Machine-learning estimates for real and hypothetical materials (not first-principles results)

Be3Ni4Ge3O12S (No. 218), 300 K
functional: ML-r²SCAN+U
isotopically pure lattice thermal conductivity: 18.2 W/(m K)

MnAg2SiF8 (P2/m)
functional: ML-DFT (r2SCAN)
hole mass: 8.7 m_e

Be15CaGe16P32 (No. 81)
functional: ML-hybrid DFT (HSE06)
estimated band gap: 1.40 eV

CaNp2O6 (Pmma)
functional: ML-hybrid DFT (HSE06)
formation energy: -3.24 eV/atom